# A fitted model's guesses for real and hypothetical materials

Within ML-r²SCAN, a pair of Mn_B and B_Mn antisite defects in YMn2B6 [#71] (charge: 0) is found to have an energy required to interchange two atoms on nearby lattice sites of 3.95 eV.
The (110) surface of LaAuSb2 [P4/nmm] was studied in ML-RPBE, where its RPBE-calculated nitrogen adsorption energy ΔE_N* equals 0.69 eV.
Within ML-r²SCAN, Zr2Sc2Zn4Ru3 [#139] is found to have a plasma energy of 3.16 eV.
An interstitial hydrogen atom in Sc2Si2O7 [#227] (at the defect's most favorable μ limit) was studied in ML-r2SCAN with HSE06 band edges (remark: further charges may be stable), where its formation energy (EF = Eg/2) equals 1.80 eV.
Within an ML model of a dielectric-dependent hybrid with spin–orbit coupling, the K0.5Na0.5Ta0.5Nb0.5O3/K0.5Ag0.5TaO3 interface (substrate: KTaO3(001)) (remark: this method failed a lab check) is found to have a valence-band edge of K0.5Na0.5Ta0.5Nb0.5O3 above that of K0.5Ag0.5TaO3 of -0.14 eV.
Ba3CuIrO6 [#151] was studied in ML-r2SCAN+U (remark: without LO-TO splitting), where its maximum zone-center phonon frequency (no LO-TO splitting) equals 608 cm-1.
non-crystalline Hf0.45La0.39Mg0.16O1.645 was studied in ML-r2SCAN+rVV10 (remark: a learned potential made the glass), where its Young's modulus equals 109 GPa.
CaZnMo3O8 [P-1] was studied in ML-HSE, where its ε_inf equals 5.06.
the CuPd (110)–tetragonal zirconia-type HfO2 (001) interface was studied in ML-r2SCAN+rVV10 with HSE06 band edges, where its electron barrier height equals 2.07 eV.
non-crystalline Sb23Se23Si7Te47 was studied in an ML model of a learned potential, where its mass per unit volume equals 5.27 g/cm3.
Within ML-r2SCAN+rVV10, Ca(O2)F [Cmcm] is found to have an effective mass of electrons of 2.8 m_0.
Within ML-r²SCAN, MgCdVN3(010) [#33] is found to have a valence band maximum below the vacuum level of 4.77 eV.